Machine-learning estimates, not calculations

estimated r2SCAN+rVV10 gives P63/mmc Ti2AlN(0001) on P-4m2 CdZnTe2(100) [zincblende (110)] (remark: this method failed a lab check: work of separation) an ideal work of separation of 2.3 J/m2. estimated r2SCAN+rVV10 gives hexagonal Ru(10-10) on an α-Ga(001) substrate an ideal work of separation of 3.7 J/m2. estimated r2SCAN+rVV10 gives fcc Pt(111) on an orthorhombic K₂S₃(100) substrate (remark: this method failed a lab check: work of separation) an ideal work of separation of 1.5 J/m2. estimated r2SCAN+rVV10 gives hexagonal Re(0001) on a hexagonal Dy(0001) substrate an ideal work of separation of 3.9 J/m2. estimated r2SCAN+rVV10 predicts that tetragonal Ba₄Sb₂O(001) on a cubic C(110) substrate has an ideal work of separation of 1 J/m2. estimated r2SCAN+rVV10 predicts that L12 VIr₃(110) on a tetragonal Y₂BiO₂(103) substrate has an ideal work of separation of 2.3 J/m2. estimated r2SCAN+rVV10 gives fluorite-type NiSi₂(111) on an AuCu3-type TmIn₃(110) substrate an ideal work of separation of 1.8 J/m2. estimated r2SCAN+rVV10 predicts that Ir(001) on TiAl-ended Ti₃AlC(001) (remark: this method has passed no lab check, and failed one on pairs that react) has an ideal work of separation of 5.5 J/m2. estimated r2SCAN+rVV10 gives Pm-3m NbO(110) on Fm-3m LaSe(100) an ideal work of separation of 1.2 J/m2. estimated r2SCAN+rVV10 predicts that monoclinic Nb₆C₅(110) on a cubic MgPd(100) substrate has an ideal work of separation of 3.1 J/m2. estimated r2SCAN+rVV10 predicts that Im-3m Na(111) on Fm-3m PtIn2(111) has an ideal work of separation of 1.2 J/m2. estimated r2SCAN+rVV10 gives hexagonal AuSn(10-11) on a 413 MAX phase AlTi₄N₃(0001) substrate an ideal work of separation of 3.4 J/m2. estimated r2SCAN+rVV10 predicts that monoclinic Nb₂O₅(100) on a rhombohedral Sb₂TeSe₂(0001) substrate has an ideal work of separation of 0.3 J/m2. estimated r2SCAN+rVV10 predicts that rhombohedral LaAlO₃(10-14) on a cubic SiGe(110) substrate has an ideal work of separation of 2.4 J/m2. estimated r2SCAN+rVV10 gives monoclinic PbTi₃O₇(001) on a rhombohedral NaYS₂(0001) substrate an ideal work of separation of 0.9 J/m2. estimated r2SCAN+rVV10 gives trigonal Ta₂C(10-10) on a monoclinic SrGa₄O₇(110) substrate (remark: this method failed a lab check: work of separation) an ideal work of separation of 2.6 J/m2. estimated r2SCAN+rVV10 gives cubic PdCu₃(110) on a B2 HoRh(100) substrate an ideal work of separation of 3.7 J/m2. estimated r2SCAN+rVV10 predicts that Pnma Ir2Si(010) on R-3c NdAlO3(11-20) (remark: this method failed a lab check: work of separation) has an ideal work of separation of 1.6 J/m2. estimated r2SCAN+rVV10 predicts that SnSe(100) [Pnma] on a β-Zr₂N₂S(0001) substrate has an ideal work of separation of 0.6 J/m2. estimated r2SCAN+rVV10 predicts that orthorhombic TlF(001) on a rhombohedral MgCN₂(01-12) substrate has an ideal work of separation of 0.4 J/m2. estimated r2SCAN+rVV10 predicts that trigonal SrZn₂As₂(10-11) on a tetragonal BaTiO₃(100) substrate has an ideal work of separation of 1.2 J/m2. estimated r2SCAN+rVV10 predicts that marcasite-type CuSe₂(001) on a hexagonal Pm(0001) substrate has an ideal work of separation of 3.3 J/m2. estimated r2SCAN+rVV10 gives hexagonal Mg(0001) on an orthorhombic Cu₃Sn(021) substrate an ideal work of separation of 1.7 J/m2. estimated r2SCAN+rVV10 predicts that Pnma Ni2Si(001) on Cc Cu2SiS3(010) (remark: this method failed a lab check: work of separation) has an ideal work of separation of 2 J/m2. estimated r2SCAN+rVV10 gives orthorhombic Mo₂C(101) on a trigonal ThCu₂P₂(10-11) substrate (remark: this method failed a lab check: work of separation) an ideal work of separation of 3 J/m2. estimated r2SCAN+rVV10 gives cubic Ta₃Al₂C(100) on an AuCu3-type TmIn₃(100) substrate an ideal work of separation of 2.9 J/m2. estimated r2SCAN+rVV10 predicts that hexagonal Zr(10-11) on a cubic InP(100) substrate (remark: this method failed a lab check: work of separation) has an ideal work of separation of 3.7 J/m2. estimated r2SCAN+rVV10 predicts that hexagonal YB₂(11-20) on a fluorite-type HgF₂(110) substrate (remark: this method failed a lab check: work of separation) has an ideal work of separation of 5.6 J/m2. estimated r2SCAN+rVV10 predicts that cubic TaIr₃(111) on a rhombohedral MgB₉N(0001) substrate (remark: this method failed a lab check: work of separation) has an ideal work of separation of 5.5 J/m2. estimated r2SCAN+rVV10 gives P63/mmc Ru(0001) on P63/mcm Zr5Ge3(10-10) an ideal work of separation of 4.5 J/m2. estimated r2SCAN+rVV10 predicts that tetragonal MoSi₂(001) on a β-Mn-type Mo₃Al₂C(100) substrate has an ideal work of separation of 3.8 J/m2. estimated r2SCAN+rVV10 predicts that Be(0001) on La2SiO5(100) (X1 oxyorthosilicate structure) (remark: this method failed a lab check: a work of adhesion's change between two substrates) has an ideal work of separation of 1.1 J/m2.